Q: What does ML-DFT (r2SCAN) give for Pd₂NiNb₇Ti₂ (P2/m, no. 10)?
A: The Young's modulus is 151 GPa.

Task: estimate the ML-DFT (r2SCAN) result for Al₄PtMnBa₂ (Amm2, no. 38).
Answer: reflectance (650 nm) 49.8 %

Task: estimate the ML-DFT (r2SCAN) result for Bi₁₃In₁₂ (P3̄m1, no. 164).
Answer: cohesive energy 2.38 eV/atom

Q: What does ML-DFT (r2SCAN) give for Nb5Re5S12O18 (C2/c)?
A: The birefringence is 0.412.

Task: estimate the ML-DFT (r2SCAN) result for C15H15FN4O2Se2 (P-1).
Answer: r2SCAN gap without the coupling 2.57 eV

Task: estimate the ML-r2SCAN+rVV10 and r2SCAN result for In₂Ca₃As₄ (Pnnm, no. 58).
Answer: electron polaron binding 9 meV

Task: estimate the ML-DFT (r2SCAN) result for Zn₃Cu₂Sr (P6/mmm, no. 191).
Answer: states at Fermi level 0.455 per eV per atom

Task: estimate the ML-r2SCAN+U result for CaVPPbO₈ (P1, no. 1).
Answer: Young's modulus 95 GPa

Task: estimate the ML-DFT (r2SCAN) result for Rh₄Cu₂Al (P3̄, no. 147).
Answer: resistivity times mean free path 13.6 ×10⁻¹⁶ Ω m²

Task: estimate the ML-DFT (r2SCAN) result for W₇ZnSr₂ (P4̄m2, no. 115).
Answer: hydrostatic bulk modulus 120 GPa

Q: What does ML-r2SCAN+U+rVV10 give for Na14Mn2Fe18PtO42 (P-1)?
A: The distance to the next conduction band of its spin is 0.07 eV.

Task: estimate the ML-r2SCAN+rVV10 with HSE06 band edges result for a hexagonal Co(0001)/AlGaN₂(100) [wurtzite (11-20)] Schottky contact (remark: this method failed a lab check).
Answer: hole barrier 2.48 eV

Q: What does ML-DFT (r2SCAN) give for DySO₃Cl (Pnma, no. 62) (for T = 300 K)?
A: The median free path (heat carriers) is 15.4 nm.

Q: What does ML-r2SCAN+U and HSE06 give for MgV₂O₁₀C₂ (C2/m, no. 12)?
A: The reflectance below the gap is 0.089.

Q: What does ML-DFT (r2SCAN) give for InCa₁₂Si₆ (Im3̄, no. 204)?
A: The Poisson ratio is 0.253.

Task: estimate the ML-r2SCAN shifted to the HSE06 gap with spin–orbit coupling result for Mn26H22Sb2Br6S4 (P-1).
Answer: birefringence at long wavelengths 0.178

Q: What does ML-DFT (r2SCAN) give for ZnAlMg₁₄ (C2/m, no. 12)?
A: The elastic constant (C66) is 23.2 GPa.

Task: estimate the ML-DFT (r2SCAN) result for Sn₄Pd₃Co (P2/m, no. 10).
Answer: rms Fermi velocity 6.43 ×10⁵ m/s

Task: estimate the ML-r2SCAN+rVV10 result for NbTiSe (P4/nmm, no. 129).
Answer: absorption of a small sphere in water (400 to 700 nm) 13.3 μm²/μm³

Task: estimate the ML-DFT (r2SCAN) result for CaIr3B2 (P6/mmm).
Answer: plasmonic quality −ε1/ε2 at 633 nm 0.00

Q: What does ML-DFT (r2SCAN) give for Hf2Sc2Cu4Bi2S11 (I-42m)?
A: The hole mass (in the ab plane) is 1.03 m_e.

Q: What does ML-DFT (r2SCAN) give for GaIn₅La₂ (Cmcm, no. 63)?
A: The rms Fermi velocity is 5.12 ×10⁵ m/s.

Task: estimate the ML-DFT (r2SCAN) result for Hf₂MgSrS₆ (C2/m, no. 12).
Answer: predicted least direct gap 2.49 eV

Q: What does ML-DFT (r2SCAN) give for Bi₅O₂NS₄ (C2/m, no. 12) (for T = 300 K)?
A: The median free path (heat carriers) is 8.8 nm.

Task: estimate the ML-r2SCAN with spin–orbit coupling result for Ru₄SeS₃O₄ (P2₁3, no. 198).
Answer: conduction spin splitting 0.4 meV

Q: What does ML-r2SCAN+rVV10 shifted to the HSE06 gap give for Y₄Te₃S₄ (C2/m, no. 12)?
A: The refractive index at long wavelengths is 2.72.

Task: estimate the ML-DFT (r2SCAN) result for Ge2Zn2Sn (P4/mbm).
Answer: cohesive energy with spin-orbit coupling 2.49 eV/atom

Q: What does ML-DFT (r2SCAN) give for Au₉Sn₇Ag₈Ca₃ (P2₁/m, no. 11)?
A: The formation energy with spin-orbit coupling is -0.30 eV/atom.

Task: estimate the ML-DFT (r2SCAN) result for AuCu₂La₄ (Cc, no. 9).
Answer: states at Fermi level with spin-orbit coupling 0.87 per eV per atom

Task: estimate the ML-DFT (r2SCAN) result for SrAu3Ga4 (P4/mmm).
Answer: universal anisotropy index 0.56

Task: estimate the ML-DFT (r2SCAN) result for Na₂SrMgP₂O₈ (C2/c, no. 15).
Answer: electron polaron binding 179 meV

Q: What does ML-DFT (r2SCAN) give for Sr₅TeGa₂ (Pbam, no. 55)?
A: The states at the Fermi level is 0.551 per eV per atom.